Surrogate-model predictions

{"formula": "sapphire (Al2O3)", "case": "nearest-neighbour configuration of the Te_O substitutional defect and Ti substituting for Al", "xc": "ML-estimated HSE06", "binding energy (positive if they attract) (Te_O(+3) + Ti_Al(+1) → Te_O–Ti_Al(+4)) [eV]": -0.61}
{"formula": "baddeleyite-type HfO2", "case": "Cu interstitial in the first coordination shell of the Al_Hf substitutional defect", "xc": "ML-predicted HSE06", "remark": "shallow levels aren't counted", "depth of the +2/+1 level below the CBM [eV]": 4.88}
{"formula": "GaSb-I", "case": "Fe-on-Ga substitution directly beside Ta occupying one Ga site", "xc": "surrogate HSE06", "neutral-state association energy [eV]": 0.07}
{"formula": "zinc-blende gallium phosphide", "case": "substitutional Ge on the Ga site adjacent to a vanadium interstitial defect", "xc": "surrogate hybrid DFT (HSE06)", "remark": "shallow levels aren't counted", "transition level above valence band (+3/+2) [eV]": 0.2}
{"formula": "rutile SnO2", "case": "nearest-neighbour configuration of the O vacancy and substitutional Ti on the Sn site", "xc": "estimated HSE06", "binding energy (Fermi level at the conduction band's bottom) [eV]": 0.01}
{"formula": "SiC", "sg": "P63mc", "case": "calcium hopping via vacancies, 4H, on C's site, paired with a vacancy of C, charge -4", "xc": "ML-HSE06", "migration barrier [eV]": 4.35}
{"formula": "wurtzite GaN", "case": "substitutional indium on the gallium sublattice beside a Ba_Ga substitution", "xc": "estimated HSE06", "remark": "shallow levels aren't counted", "0/-1 level relative to the VBM [eV]": 1.06}
{"formula": "rhombohedral LaAlO3", "sg": "R-3c", "case": "B on the La site next to Mg on the La site", "xc": "surrogate HSE06", "remark": "shallow levels aren't counted", "transition level above valence band (+1/-1) [eV]": 0.7}
{"formula": "silicon", "case": "palladium replacing a silicon atom next to a Fe_i interstitial", "xc": "estimated HSE06", "Fermi-level-dependent binding energy at the conduction band's bottom [eV]": 0.88}
{"formula": "crystalline InGaZnO4, with Ga and Zn ordered in rows", "case": "Fe replacing an In atom paired with Zr replacing a Zn atom", "xc": "surrogate HSE06", "charge-neutral pair binding energy [eV]": 1.2}
{"formula": "2H-AlN", "case": "Fe on Al's site next to a vacancy of N", "xc": "surrogate HSE06", "binding energy of the +1 complex [eV]": 0.53}
{"formula": "C", "case": "interstitial Zn atom carrying total charge 0, diamond-cubic", "xc": "ML-estimated r2SCAN", "migration barrier [eV]": 2.31}
{"formula": "ZrO2", "case": "Mn in interstitial configuration carrying total charge +4, monoclinic", "xc": "estimated r2SCAN", "kinetic barrier to long-range diffusion [eV]": 2.59}
{"formula": "beta-Ga2O3", "sg": "C2/m", "case": "single N atom replacing O immediately neighbouring the C_i defect", "xc": "ML-predicted HSE06", "remark": "shallow levels aren't counted", "ε(+2/+1) referenced to the valence band edge [eV]": 1.15}
{"formula": "zinc-blende ZnSe", "case": "F on Se's site next to Nb on Zn's site", "xc": "estimated HSE06", "complex binding energy with E_F at the valence band's top [eV]": -0.1}
{"formula": "sinoite (Si2N2O)", "case": "C on O's site next to Mg on Si's site", "xc": "ML-HSE06", "reaction energy gain for C_O(-2) + Mg_Si(-2) → C_O–Mg_Si(-4) [eV]": -2.81}